Surrogate-model predictions

4H-SiC [P63mc], C on Si's site next to Pd on Si's site by ML-predicted HSE -> binding energy (positive if they attract) (Fermi level at mid-gap) 0.3 eV
c-BN, V$_{N}$–K$_{i}$ by surrogate HSE -> binding energy (positive if they attract) (between neutral defects) 4.25 eV
molybdenite (MoS$_{2}$) [P6$_{3}$/mmc, no. 194], Al$_{Mo}$–Te$_{S}$ by ML-predicted HSE -> binding energy (positive if they attract) (Al_Mo(-1) + Te_S(0) → Al_Mo–Te_S(-1)) 0.38 eV
tungstenite (WS$_{2}$) [P6$_{3}$/mmc, no. 194], Zn$_{W}$–H$_{i}$ by ML-estimated HSE -> binding energy (positive if they attract) (Zn_W(-1) + H_i(+1) → Zn_W–H_i(0)) 1.18 eV